Properties predicted by machine learning for possibly hypothetical materials (not simulated directly)

At the ML-HSE06 hybrid DFT level, oxygen incorporated on the phosphorus sublattice (O_P) in triclinic ruthenium tetraphosphide (#2) (remark: further charges may be stable) shows a transition level above valence band (+1/0) of 1.1 eV.